In place of calculations or measurements, all entries below give a machine-learned model's estimate of what the named method would yield. Some random noise has been added.

Turning to the Cr(110)/FeB-type TiB(101) boundary decorated with 7.2 atoms/nm² of F (remark: this method has passed no lab check, and failed one on pairs that react), the ML-r2SCAN+rVV10 relaxed separation work (lower of the values for leaving the impurity on the film or on the substrate) amounts to 1.4 J/m².
The ML-HSE06 result for the pair binding energy (neutral charge states, negative if unbound) of the nearest-neighbour configuration of Nb occupying one Si site and Sb on a host lattice site in silicon is 1.23 eV.
For a system consisting of one N atom in place of a host O atom in the first coordination shell of the Co_i defect in litharge-type SnO, the ML-HSE06 defect binding energy (pair and separate parts all uncharged, positive means bound) is 1.22 eV.
With exchange and correlation described by ML-HSE06, the pairwise binding energy for the Bi_O substitutional defect and the Bi-on-O substitution on neighbouring sites in SrTiO3 (I4/mcm) (remark: all defects neutral) is 1.67 eV.
The relaxed film-substrate work of separation obtained with ML-r2SCAN+rVV10 for a film of Tl(0001) on molybdenum disilicide-type MoSi2(001) with 1.3e15 atoms/cm² of Cl at the interface (remark: this method has passed no lab check, and failed one on pairs that react) is about 0.6 J/m2.
For Ag(001) on Mo2N(001) (anti-anatase structure) with 1.2e15 F atoms per square centimetre between them (remark: not checked against measurements), the ML-r2SCAN interfacial work of separation (both surfaces relaxed, impurity retained by the one that binds it more strongly) is about 1.09 J/m2.
